Estimated by a model fitted to DFT

Ta (110) (Im-3m)/BeTe (111)B (F-43m) stack
functional: ML-predicted r2SCAN+rVV10
remark: this method failed a lab check: work of separation
work per unit area to separate the interface into two free surfaces: 1.7 J m⁻²

Nb (100) (Im-3m)/MoS2 (0001) (R3m) stack
functional: ML-predicted r2SCAN+rVV10
remark: this method failed a lab check: work of separation
work per unit area to separate the interface into two free surfaces: 2.1 J m⁻²

ThNi2 (10-11) (P6/mmm)/V3B4 (112) (Immm) stack
functional: ML-predicted r2SCAN+rVV10
work per unit area to separate the interface into two free surfaces: 3.8 J m⁻²

Pt (110) (Fm-3m)/MoP2 (010) (Cmc2_1) stack
functional: ML-predicted r2SCAN+rVV10
work per unit area to separate the interface into two free surfaces: 3.3 J m⁻²